Surrogate-model predictions

formula	space group	system	functional	result
ZnTe	-	Br on interstitial sites in the -1 charge state, zinc-blende	ML-predicted HSE06	migration energy 1.08 eV
Si2N2O	Cmc21	Co migration by the interstitial mechanism, orthorhombic, charge +3	surrogate r2SCAN	migration barrier 0.67 eV
tetragonal ZrO2	-	-1 state of the Cl_O-V_O pair	ML-predicted HSE06	activation energy for migration 3.84 eV
HfO2	-	interstitial Fe in charge state 0, polar orthorhombic	surrogate HSE06	rate-limiting migration barrier 1.54 eV
SnO	P4/nmm	As migration by the interstitial mechanism, tetragonal, charge +3	estimated HSE06	energy barrier for diffusion (excluding formation) 1.12 eV
ZrSiO4	I41/amd	vanadium migration by the interstitial mechanism, zircon-type, charge +3	ML-predicted r²SCAN	migration barrier 0.64 eV
rhombohedral YOF	-	C on interstitial sites carrying total charge +2	ML-predicted r2SCAN	long-range migration barrier 1.22 eV
GaSb	-	S on interstitial sites [-2], zinc-blende	estimated HSE06	migration energy 1.18 eV